Estimated by a model fitted to DFT

| Compound | Theory | Remark | Result |
|---|---|---|---|
| CaCO₃(10−14)–CuPd(110) interface | estimated r2SCAN+rVV10 | this method failed a lab check: a work of adhesion's change between two substrates | separation work 0.73 J/m^2 |
| film of YMg(110) on GaP(100) | estimated r2SCAN+rVV10 | this method failed a lab check: work of separation | ideal work of separation (W_sep) 2.7 J/m^2 |
| film of Th(110) on MnIr(110) | estimated r2SCAN+rVV10 | - | ideal work of separation (W_sep) 3.6 J/m^2 |
| film of LaNi₂(111) on CoSi₂(111) | estimated r2SCAN+rVV10 | - | ideal work of separation (W_sep) 3.05 J/m^2 |